formula	space group	case	method	remark	result
a-SiO2/a-HfO2 (oxide layer: 50% Lu + 50% P)	-	-	ML-DFT-r2SCAN	a learned potential made the glass; this method failed a lab check; the HfO2 is largely crystalline	threshold shift -0.267 V
BaSr(CN2)Cl2	Cm	-	ML-DFT-r2SCAN	-	hole mass 5.9 m_e
amorphous Si78La18B4 oxynitride with 50% N	-	-	ML-DFT-r2SCAN	a learned potential made the glass	static dielectric constant 10.1
La12Co6In	Im-3	-	ML-DFT-r2SCAN	-	predicted band gap 0.00 eV
Pt (001)–YAlO3 (100) interface	-	-	ML-r²SCAN+rVV10 with HSE06 band edges	-	electron barrier 4.04 eV
Se-Zr-Sb-Te glass (21 at.% Zr, 20 at.% Sb and 17 at.% Te, balance Se)	-	-	ML-r²SCAN with HSE06's shift	a learned potential made the glass; this method failed a lab check	predicted Tauc gap 1.24 eV
MgTi5In2	Amm2	-	ML-DFT-r2SCAN	-	plasma frequency 1.66 eV
CaCdTe2	Pna21	-	ML-HSE06, on the structure from r²SCAN+rVV10	-	electronic permittivity in HSE06 5.17
film of YIr2 on β-Ga2O3 (100)	-	-	ML-DFT-r2SCAN	-	interface energy -1.57 J/m²
Al2Te2Se	Cmc2_1	-	ML-r²SCANh	-	formation energy -0.73 eV per atom
TaPd2Pt	I-4m2	(1 0 1) face	ML-DFT-r2SCAN	-	work function 4.66 eV
Y8As7N	F-43m	As–Y exchange defect, charge: 0	ML-DFT-r2SCAN	-	energy to exchange two nearby atoms 6.57 eV
amorphous Si79Zr11B10 oxynitride with 37% N	-	-	ML-r²SCAN+rVV10	a learned potential made the glass	formation energy -2.20 eV/atom
ordered Cd0.25Zn0.75Se	P-4m2	Cl(Se) center	ML-r²SCAN+rVV10 with HSE06 band edges	further charges may be stable	transition level above valence band (0/-1) 2.19 eV
ordered Zr4.5Ti0.5Sn	Pmmm	-	ML-DFT-PBEsol	-	predicted band gap 0.00 eV
gallium indium magnesium oxide glass (In/(Ga+In+Mg) = 0.38, Mg/(Ga+In+Mg) = 0.13)	-	-	ML-r²SCAN with HSE06's shift	a learned potential made the glass; this method failed a lab check	predicted Tauc gap 2.69 eV
Ge3HfO8	P2_1	(2 1 -1) face	ML-r²SCAN+rVV10	-	surface energy 1.36 J/m²
ordered Hf0.5Zr0.5	Pm-3m	(1 1 1) face	ML-DFT-r2SCAN	-	work function 3.57 eV
tellurium zirconium tantalum bismuth oxide glass (Zr/(Te+Zr+Ta+Bi) = 0.24, Ta/(Te+Zr+Ta+Bi) = 0.22, Bi/(Te+Zr+Ta+Bi) = 0.19)	-	-	ML-r²SCAN+rVV10	a learned potential made the glass	density 6.47 g/cm³
Ba2PdGe	Amm2	(0 1 0) face	ML-DFT-r2SCAN	-	work function 1.91 eV
Bi2Ti3O9	Cc	(1 0 -1) face, from the bulk band edges	ML-DFT-r2SCAN	-	ionization energy 6.62 eV
Hg3O4	Pbam	(010) surface	ML-DFT-r2SCAN	-	surface energy 0.30 J/m²
MgTiAu6	C2/m	-	ML-DFT-HSE06	-	predicted band gap 0.00 eV
AcCl3	P6_3/m	Th(Cl) center	ML-DFT-HSE06	further charges may be stable	transition level above valence band (+1/0) 4.39 eV